Machine-learning estimates, not calculations

At the ML-HSE06 level, the As_Cu-F_O pair in Cu2O (Pn-3m) shows an equilibrium binding energy at the conduction band's bottom of 0.64 eV.

According to surrogate HSE06, Ag on the Si sublattice adjacent to B on the Si sublattice in α-quartz SiO2 (remark: shallow levels aren't counted) has a thermodynamic -3/-4 level above the valence band of 5.4 eV.